Surrogate-model predictions

crystal & theory & remark & work of separation per unit area [J m-2] \\
\hline
tetragonal Sn (110)/orthorhombic ScSi (010) stack & ML-r2SCAN+rVV10 & - & 1.61 \\
orthorhombic Cu$_{2}$GeTe$_{3}$ (101)/trigonal SrZn$_{2}$P$_{2}$ (0001) stack & ML-r2SCAN+rVV10 & this method failed a lab check: work of separation & 1 \\
P42/n Hf3Ge(100) on P63/mmc Tb(10-10) & ML-r2SCAN+rVV10 & - & 3.06 \\
trigonal ZrTe$_{2}$ (0001)/trigonal MgAl$_{2}$C$_{2}$ (0001) stack & ML-r2SCAN+rVV10 & this method failed a lab check: work of separation & 0.61 \\
tetragonal TiAl$_{3}$ (101)/cubic YPt$_{2}$ (111) stack & ML-r2SCAN+rVV10 & - & 3.84 \\
trigonal Mg$_{3}$Sb$_{2}$ (0001)/orthorhombic PbBr$_{2}$ (001) stack & ML-r2SCAN+rVV10 & - & 0.63 \\
cubic HfN (100)/tetragonal ZnIn$_{2}$Se$_{4}$ (001) stack & ML-r2SCAN+rVV10 & this method failed a lab check: work of separation & 1.58 \\
tetragonal Nb$_{3}$Si$_{2}$ (100)/orthorhombic Pt$_{2}$Ge$_{3}$ (201) stack & ML-r2SCAN+rVV10 & - & 3.28 \\
cubic Ag (111)/monoclinic PbTi$_{3}$O$_{7}$ (001) stack & ML-r2SCAN+rVV10 & this method failed a lab check: work of separation & 0.78 \\
Fm-3m Al(100) on Fm-3m K2Pt(111) & ML-r2SCAN+rVV10 & this method failed a lab check: work of separation & 0.43 \\
P6/mmm HfB2(10-11) on P63/mmc Nb4AlC3(0001) & ML-r2SCAN+rVV10 & - & 4.45 \\
hexagonal MoP (10$\bar{1}$1)/cubic CuCl (110) stack & ML-r2SCAN+rVV10 & this method failed a lab check: work of separation & 1.39 \\
cubic FeCo (110)/hexagonal CdS (10$\bar{1}$0) stack & ML-r2SCAN+rVV10 & this method failed a lab check: work of separation & 1.56 \\
I4/m Hf5Te4(110) on Fm-3m MgS(100) & ML-r2SCAN+rVV10 & this method failed a lab check: work of separation & 0.77 \\
orthorhombic ZrSi (010)/cubic HfW$_{2}$ (111) stack & ML-r2SCAN+rVV10 & - & 4.73 \\
rhombohedral Ni$_{3}$C (01$\bar{1}$2)/trigonal Mg$_{4}$Nb$_{2}$O$_{9}$ (0001) stack & ML-r2SCAN+rVV10 & this method failed a lab check: work of separation & 1.92 \\